Mg2IrTe [P4/mmm] was studied in ML-r²SCAN, where its optical absorption per unit volume of a small spherical particle in water between 400 and 700 nm equals 18 μm²/μm³.
orthorhombic HfNiGe [Pnma] was studied in ML-r²SCAN, where its optical absorption per unit volume of a small spherical particle in water between 400 and 700 nm equals 13 μm²/μm³.
tetragonal Ca$_2$Au$_4$S$_3$Ge [P$\bar{4}$m2] was studied in ML-r²SCAN, where its optical absorption per unit volume of a small spherical particle in water between 400 and 700 nm equals 19 μm²/μm³.
monoclinic Pd$_5$Sb$_2$ [C2/m] was studied in ML-r²SCAN, where its optical absorption per unit volume of a small spherical particle in water between 400 and 700 nm equals 21 μm²/μm³.
Within ML-r²SCAN, La2Zn3MgGa4 [P-4m2] is found to have an optical absorption per unit volume of a small spherical particle in water between 400 and 700 nm of 13 μm²/μm³.
cubic BaYAgSn [F$\bar{4}$3m] was studied in ML-r²SCAN, where its optical absorption per unit volume of a small spherical particle in water between 400 and 700 nm equals 16 μm²/μm³.
monoclinic Zr$_2$Al$_5$Cu$_6$Ni$_3$Ir$_5$Rh$_4$ [Pm] was studied in ML-r²SCAN, where its optical absorption per unit volume of a small spherical particle in water between 400 and 700 nm equals 14 μm²/μm³.
Within ML-r²SCAN, Cu2AgAu2 [P4/mbm] is found to have an optical absorption per unit volume of a small spherical particle in water between 400 and 700 nm of 23 μm²/μm³.
Within ML-r²SCAN, tetragonal Cr$_3$Ge$_4$P$_8$W$_3$ [P4/mmm] is found to have an optical absorption per unit volume of a small spherical particle in water between 400 and 700 nm of 7.1 μm²/μm³.
Within ML-r²SCAN, rhombohedral Sr$_3$CaGe$_4$Pd$_{12}$ [R3m] is found to have an optical absorption per unit volume of a small spherical particle in water between 400 and 700 nm of 21 μm²/μm³.
Within ML-r²SCAN+rVV10, triclinic Sr$_3$Sb$_5$ [P$\bar{1}$] is found to have an optical absorption per unit volume of a small spherical particle in water between 400 and 700 nm of 14 μm²/μm³.
MgSb4Te4 [R-3m] was studied in ML-r²SCAN+rVV10, where its optical absorption per unit volume of a small spherical particle in water between 400 and 700 nm equals 7.7 μm²/μm³.
DyZn4Ag [P-1] was studied in ML-r²SCAN, where its optical absorption per unit volume of a small spherical particle in water between 400 and 700 nm equals 15 μm²/μm³.
tetragonal Ta$_9$W$_{12}$SnBi [I4/mmm] was studied in ML-r²SCAN, where its optical absorption per unit volume of a small spherical particle in water between 400 and 700 nm equals 11 μm²/μm³.
Within ML-r²SCAN, tetragonal MgTiAgZn [P4/mmm] is found to have an optical absorption per unit volume of a small spherical particle in water between 400 and 700 nm of 16 μm²/μm³.
hexagonal Y$_6$Hf$_5$Co$_4$Cu$_2$Ir$_5$ [P6$_3$/mmc] was studied in ML-r²SCAN, where its optical absorption per unit volume of a small spherical particle in water between 400 and 700 nm equals 14 μm²/μm³.